| formula | space group | theory | static dielectric constant ε_0 |
|---|---|---|---|
| Sr2Gd(SiO3)2F3 | Pbcn | ML-r²SCAN and HSE06 | 9.1 |
| KYTe2 | Fd-3m | ML-r²SCAN+rVV10 | 12.2 |
| Al2Mo2O7 | P2_12_12_1 | ML-r²SCAN+U and HSE06 | 15.0 |
| K2NaAlAs2 | Ibam | ML-HSEsol | 10.1 |
| LiLu2NbZn2O8 | Pna21 | ML-r2SCAN meta-GGA | 16.8 |
| RbTlCdS3 | Cc | ML-r²SCAN+rVV10 and HSE06 | 10.3 |
| RbGd2CuS4 | Cmcm | ML-r²SCAN and PBEsol | 14.8 |
| Ti3Ni4As4 | P-43m | ML-r²SCAN and r²SCAN+rVV10 | 24.2 |
| barium disulfide | I4/mmm | ML-r2SCAN meta-GGA | 10.3 |
| Ba5Ru2O9(O2) | C2/c | ML-r2SCAN meta-GGA | 23.6 |
| La2CoFeO6 | Pmn21 | ML-r²SCAN+U, with HSE06's ε∞ | 29.4 |
| HgCdS2 | Fmm2 | ML-r²SCAN+rVV10 | 13.9 |
| Al4Si3O12 | I-42d | ML-r2SCAN meta-GGA | 7.3 |
| TmAs3O9 | Cc | ML-r2SCAN meta-GGA | 6.8 |
| Ga11Ge3C9N19 | Pmn2_1 | ML-r2SCAN meta-GGA | 8.3 |
| CuFe4O7 | Cmcm | ML-r²SCAN and HSE06 | 16.0 |